# Predictions of a model fitted to DFT for known or invented materials

an ML model of an optimally tuned hybrid with spin-orbit coupling run on Al2 Hg3 O22 Si8 [#135] finished: estimated band gap = 5.67 eV
ML-r2SCAN run on Ba2 La1 Zn2 [#63] finished: plasma frequency = 2.63 eV
ML-HSE06 + SOC run on Ge₀.₉₀₆₂₅Sn₀.₀₉₃₇₅/Mn heterostructure, (001) orientation, at the in-plane lattice constant of Ge₀.₈₇₅Sn₀.₁₂₅ (remark: this method failed a lab check) finished: hole barrier from the first layer into the second = 0.96 eV
ML-HSE06 + SOC run on GaAs₀.₆₂₅Sb₀.₃₇₅/Ge heterostructure, (110) orientation, at the in-plane lattice constant of GaAs (remark: this method failed a lab check) finished: electron barrier from the first layer into the second = -0.06 eV
ML-r2SCAN+rVV10 run on Al1 In1 Te4 Zn1 [#82], temperature: 300 K finished: isotopically pure lattice thermal conductivity = 4.7 W/(m K)
ML-r2SCAN+rVV10 run on SrIn₂P₂ (0001)/monoclinic Al₂O₃ (100) junction (remark: this method failed a lab check) finished: work of separation = 0.47 J/m²
ML-r2SCAN run on Cd3 F10 Tl4 [#139], temperature: 300 K finished: isotopically pure lattice thermal conductivity = 0.69 W/(m K)
ML-r2SCAN on a learned potential's paths run on Cu1 Mg1 O4 Pt1 [#156], V_Cu migration, ion charge: 1, path: the easiest finished: migration barrier = 0.87 eV